Task: estimate the ML-r2SCAN, quasi-harmonic to first order result for Cu5Ag2 [I4/mmm, #139].
Answer: average linear CTE at 300 K (r2SCAN) 18 10⁻⁶/K

Task: estimate the ML-r2SCAN result for V_{S}^0 in Ag2AlBS4 [I-4, #82] (S-rich).
Answer: E_f 2.7 eV

Q: What does ML-r2SCAN give for Sr9Np6Zn2NiO27 [I4_1/a, #88]?
A: The hole mass is 14 m0.

Q: What does ML-r2SCAN give for ZrNi2Sn [P4/mmm, #123]?
A: The K0 is 148 GPa.

Task: estimate the ML-r2SCAN+rVV10 with HSE06 band edges result for Fm-3m Cu(111) on R3m RbIO3(11-20) (remark: this method failed a lab check).
Answer: n-type SBH 0.7 eV

Q: What does ML-r2SCAN give for a largely disordered BeZn/amorphous Al2O3 stack, with 2 O/nm² at the interface (remark: a learned potential made the glass)?
A: The unrelaxed interfacial separation energy per unit area is 2.8 J/m2.

Q: What does ML-r2SCAN+rVV10 give for KMn4As3 [P4/mmm, #123]?
A: The Tr(κL)/3 of the isotopically pure material at 300 K (BTE, r2SCAN functional) is 3 W m-1 K-1.

Q: What does an ML model of the study of a defect (r2SCAN+rVV10, against HSE06's band edges) give for B_{i} in Ba2InTaS6 [P2_1/c, #14] (remark: further charges may be stable)?
A: The ΔEf of the defect at midgap under optimal growth conditions for its formation is 0.1 eV.

Task: estimate the ML-r2SCAN with HSE06's shift result for a-La0.64Ti0.29Ta0.07O1.71 (remark: a learned potential made the glass; this method failed a lab check).
Answer: predicted Eg (Tauc) 4.7 eV

Task: estimate the ML-r2SCAN+rVV10 result for Pd(111) on TaB(111) (CrB structure) (remark: this method failed a lab check).
Answer: ideal work of separation 4.7 J/m2

Task: estimate the ML-r2SCAN result for Cu2YGeS2 [Cc, #9].
Answer: plasma frequency ωp 2.7 eV

Task: estimate the ML-r2SCAN result for the TiB2/InGaP2(001) interface.
Answer: interfacial energy 1.8 J/m2

Q: What does ML-r2SCAN give for La2Ir4WAs3 [P-4m2, #115]?
A: The shear modulus is 67 GPa.

Task: estimate the ML-r2SCAN+rVV10 with HSE06 band edges result for the WSi2N4 monolayer/TiTe2 interface (remark: this method failed a lab check).
Answer: n-type SBH 2.0 eV

Q: What does ML-r2SCAN+rVV10 give for the PtS2 monolayer/NiAl(110) interface?
A: The unrelaxed separation energy per unit area is 1.4 J/m2.

Q: What does ML-r2SCAN with HSE06's shift give for a-Hf0.1Sb0.11Te0.29Se0.5 (remark: a learned potential made the glass; this method failed a lab check)?
A: The predicted Eg (Tauc) is 1.0 eV.

Task: estimate the ML-r2SCAN result for Ag3Sb [Cmcm, #63].
Answer: K0 80 GPa

Q: What does ML-r2SCAN give for Ba2AlSiGaO7 [P2_1/c, #14]?
A: The ε(0) is 9.

Task: estimate the ML-r2SCAN result for K2PaMoO6 [I4/mmm, #139].
Answer: hole mass 4 m0

Task: estimate the ML-r2SCAN+rVV10 result for amorphous Ni66Zr24Si5Al5 oxide (remark: a learned potential made the glass).
Answer: modulus of elasticity 116 GPa

Q: What does ML-r2SCAN+rVV10 give for CPO3 [Cmcm, #63]?
A: The predicted band gap Eg is 3.7 eV.

Q: What does ML-r2SCAN give for Ba5Zn4Al [P4/mmm]?
A: The plasma frequency ωp is 3.9 eV.

Q: What does ML-r2SCAN+rVV10, without spin-orbit coupling, over all directions give for Zn3Sn2Se4S3 [R-3m, #166]?
A: The electron effective mass is 0.21 m0.

Task: estimate the ML-HSE06 result for Ag3Mg2(PO4)3 [C2/c, #15].
Answer: predicted band gap Eg 1.6 eV